# Values estimated by a neural network

ML-r2SCAN run on Zr₅GaHf₂ (#55) finished: reflectance (550 nm) = 55.7 %
ML-r2SCAN run on Al₂PtSrGe (#107) finished: interband ε2 (0.5 eV) = 19.8